Surrogate-model predictions

Calculations on Zr<sub>5</sub>Te<sub>4</sub>(100) on LaCd(110) with ML-predicted r2SCAN+rVV10 yield an interfacial work of separation of 1.1 J/m^2. With ML-predicted r2SCAN+rVV10, we obtain for W(110) on MgCO3(10−14) (calcite structure) (remark: this method failed a lab check: a work of adhesion's change between two substrates) an interfacial work of separation of 0.8 J/m^2. Calculations on P63/mcm Hf5Si3(0001) on Fm-3m SrF2(111) with ML-predicted r2SCAN+rVV10 (remark: this method failed a lab check: work of separation) yield an interfacial work of separation of 1 J/m^2. Calculations on I41/amd Zr9S2(001) on Fm-3m LaSe(100) with ML-predicted r2SCAN+rVV10 yield an interfacial work of separation of 1.6 J/m^2.